Values estimated by a neural network for known or invented materials

ML-r2SCAN run on Ca3LaRu2O9 [P-4] finished: electron band mass = 6.1 m_0
ML-r²SCAN+rVV10 run on film of AuSn(0001) (P6_3/mmc) on MoP(10-11) (P-6m2), fit 3 (remark: this method failed a lab check) finished: work of interfacial separation = 2.38 J m⁻²